| Formula | Symmetry | System | Theory | Remark | ε(0/−1) − Ev [eV] |
|---|---|---|---|---|---|
| trigonal Ba₃MgSi₂O₈ | P3̄m1, no. 164 | silicon on the barium site | ML-HSE | further charges may be stable | 5.28 |
| tetragonal SrSnO₃ (strontium tin oxide) | I4/mcm, no. 140 | substitutional lithium impurity at the strontium site | ML-r²SCAN with HSE06 band edges | further charges may be stable | 0.93 |
| monoclinic KSrScSi₂O₇ | P2₁/c, no. 14 | substitutional selenium impurity at the silicon site | ML-DD-RSH-CAM | further charges may be stable | 5.98 |
| rhombohedral Ca₂BiSbO₆ | R3̄, no. 148 | oxygen on the antimony site | ML-HSE | further charges may be stable | 0.87 |
| orthorhombic ScAlN₂ | Pmc2₁, no. 26 | substitutional silicon impurity at the nitrogen site | ML-HSE | further charges may be stable | 2.35 |
| triclinic La₃Mo₄O₁₆F | P1̄, no. 2 | substitutional niobium impurity at the molybdenum site | ML-r²SCAN with HSE06 band edges | further charges may be stable | 1.30 |
| orthorhombic NaCuTiSe₃ | Pnma, no. 62 | substitutional aluminum impurity at the titanium site | ML-r²SCAN with HSE06 band edges | further charges may be stable | 0.09 |
| orthorhombic K₂Rb₁₂I₄O₂₁ | Pnc2, no. 30 | substitutional selenium impurity at the iodine site | ML-r²SCAN with HSE06 band edges | further charges may be stable | 2.47 |
| monoclinic C₁₆H₁₂Cu₂HgI₄N₂S | C2/c, no. 15 | iodine vacancy | ML-r²SCAN+rVV10 with HSE06 band edges | further charges may be stable | 1.84 |
| tetragonal MgGa₂O₄ (magnesium gallium oxide) | P4₁22, no. 91 | substitutional lithium impurity at the magnesium site | ML-HSE | further charges may be stable | 0.98 |
| monoclinic LuNbO₄ (lutetium orthoniobate) | C2/c, no. 15 | substitutional fluorine impurity at the oxygen site | ML-HSE | further charges may be stable | 4.59 |
| cubic ScNiSb | F4̄3m, no. 216 | substitutional carbon impurity at the antimony site | ML-r²SCAN with HSE06 band edges | further charges may be stable | 0.00 |
| orthorhombic CsYCdSe₃ | Cmcm, no. 63 | selenium on the yttrium site | ML-r²SCAN+rVV10 with HSE06 band edges | further charges may be stable | 1.17 |
| Ca2Cu2Te3 | P6322 | Li on Ca's site | ML-r²SCAN with HSE06 band edges | further charges may be stable | 0.04 |
| cubic Y₃Au₃Bi₄ | I4̄3d, no. 220 | substitutional magnesium impurity at the yttrium site | ML-r²SCAN+rVV10 with HSE06 band edges | further charges may be stable | 0.00 |
| cubic Ta₃In₂Ga₉Te₁₆Au₂ | P4̄3m, no. 215 | tellurium vacancy | ML-DD-RSH-CAM | further charges may be stable | 0.95 |